Estimated by a model fitted to DFT

Calculations on Fm-3m HfO2(110) on R-3c NaNO3(10-11) with surrogate r2SCAN+rVV10 yield a separation work of 0.87 J m-2.
With surrogate r2SCAN+rVV10, we obtain for Mo₃Ge(110)/A15 W(110) a separation work of 6.8 J m-2.
Calculations on P63mc AlN(10-10) on P-3m1 La2O2S(01-11) with surrogate r2SCAN+rVV10 yield a separation work of 1.23 J m-2.
With surrogate r2SCAN+rVV10, we obtain for Fm-3m CoSi2(111) on Pm-3m MgAg(110) a separation work of 2.26 J m-2.